# Output of a DFT surrogate for possibly hypothetical materials (not first-principles results)

ML-r2SCAN+rVV10 with HSE06 band edges gives Cu(111) on Li3PO4(110) (lithiophosphate structure) a φ_Bn of 4.8 eV.
ML-r2SCAN+rVV10 with HSE06 band edges gives Fe(110) on SnO2-ended BaSnO3(001) (cubic perovskite structure) a φ_Bn of -0.4 eV.
ML-r2SCAN+rVV10 with HSE06 band edges gives Ir(111) on SnO2-ended BaSnO3(001) (cubic perovskite structure) a φ_Bn of 0.4 eV.
ML-r2SCAN+rVV10 with HSE06 band edges gives CuAu (101) on a B-type pentoxide-type Ta2O5 (111) substrate a φ_Bn of 1.2 eV.
ML-r2SCAN+rVV10 with HSE06 band edges predicts that Ce(001) on ZrO2(111) (baddeleyite structure) has a φ_Bn of 0.8 eV.
ML-r2SCAN+rVV10 with HSE06 band edges predicts that NiAl (110) on an andalusite-type Al2SiO5 (001) substrate has a φ_Bn of 3.4 eV.
ML-r2SCAN+rVV10 with HSE06 band edges predicts that Al (111) on a wolframite-type ZnWO4 (010) substrate has a φ_Bn of 0.3 eV.
ML-r2SCAN+rVV10 with HSE06 band edges predicts that Sr (111) on a BN (0001) (layered boron nitride type) substrate has a φ_Bn of 1.2 eV.
ML-r2SCAN+rVV10 with HSE06 band edges gives Ca(001) on La2O3(0001) (A-type sesquioxide structure) a φ_Bn of 0.7 eV.
ML-r2SCAN+rVV10 with HSE06 band edges gives CuAu (101) on a SiC (11−20) (4H type) substrate a φ_Bn of 1.7 eV.
ML-r2SCAN+rVV10 with HSE06 band edges predicts that Ni (001) on a β-NaFeO2-type MgSiN2 (010) substrate has a φ_Bn of 3.0 eV.
ML-r2SCAN+rVV10 with HSE06 band edges predicts that Ag (001) on a Li-ended γ-LiAlO2-type LiAlO2 (101) substrate has a φ_Bn of 2.9 eV.
ML-r2SCAN+rVV10 with HSE06 band edges gives V (110) on a rutile-type SnO2 (110) substrate a φ_Bn of -0.5 eV.
ML-r2SCAN+rVV10 with HSE06 band edges predicts that Cu (001) on a fluorite-type ThO2 (110) substrate has a φ_Bn of 3.0 eV.
ML-r2SCAN+rVV10 with HSE06 band edges gives Cd (0001) on a baryte-type BaSO4 (100) substrate a φ_Bn of 2.9 eV.
ML-r2SCAN+rVV10 with HSE06 band edges predicts that NiAl (110) on a rock salt-type BaO (110) substrate has a φ_Bn of 0.3 eV.